Task: estimate the ML-r²SCAN result for Mg<sub>18</sub>Zn<sub>5</sub>Co<sub>4</sub>Ir<sub>6</sub>Au (R3m).
Answer: cohesive energy (E<sub>coh</sub>) 3.28 eV/atom

Q: What does ML-r²SCAN give for CaIn<sub>4</sub>Sn<sub>4</sub> (P-1)?
A: The imaginary part of the dielectric function at 633 nm is 27.8.

Q: What does ML-r²SCAN give for YMgIn<sub>2</sub> (P4/mmm)?
A: The reflectivity at 550 nm is 67.6 %.

Q: What does ML-r²SCAN+U+rVV10 give for Mn<sub>2</sub>H<sub>2</sub>Br<sub>6</sub>N (Pma2)?
A: The energy difference from the first conduction band to the next with the same spin is 0.03 eV.

Q: What does ML-r²SCAN give for YPd4Zn (I4/mmm)?
A: The density of states at the Fermi level is 0.267 per eV per atom.

Q: What does ML-DD-r²SCANH with spin-orbit coupling give for NiS<sub>2</sub>O<sub>7</sub> (P-1)?
A: The DD-r²SCANH E<sub>g</sub>(min. direct) − E<sub>g</sub>(fundamental) is 0.035 eV.

Q: What does ML-r²SCAN+rVV10 give for Ba<sub>12</sub>Ca<sub>8</sub>Al<sub>10</sub>Se<sub>10</sub>S<sub>25</sub> (P-1) (calculated at 300 K)?
A: The percentage share of four-phonon interactions in the scattering of heat-conducting phonons is 8.5.

Q: What does ML-r²SCAN give for Al<sub>3</sub>Tl<sub>3</sub>Ga<sub>9</sub>CoO<sub>24</sub> (Cm) (calculated at 300 K)?
A: The anharmonic linewidth/frequency (heat-capacity-weighted, %) is 1.90.